crystal, symmetry, functional, result
zinc phosphorus triselenide, "R-3, No. 148", ML-r2SCAN+rVV10 shifted to the HSE06 gap, ordinary index n_o at 589 nm (E ⊥ c) 3.33
PtSi3As2, P1, ML-DFT (r2SCAN), largest electromechanical coupling k_t² 0.39 %
Nb12NiAl3, Pmmm, ML-DFT (r2SCAN), elastic constant C33 291 GPa
La3CoSn, "Pm-3m, No. 221", ML-r2SCAN+rVV10, reflectance at 650 nm 50.6 %
Ti2FeN2, "I4/mmm, No. 139", ML-DFT (r2SCAN), spin polarization ratio at the Fermi energy (absolute value) 8.2 %
film of BaTe(100) on Pb2ZrTiO6(110) [perovskite (100)], -, ML-r2SCAN+rVV10, interface dipole 0.45 eV
CaC2In2, I4/mmm, ML-DFT (r2SCAN), unscreened Drude plasma energy 3.57 eV
K3Tl2Br9, P-3m1, ML-r2SCAN shifted to the HSE06 gap, absorption coefficient at 589 nm from direct transitions 4.7 per μm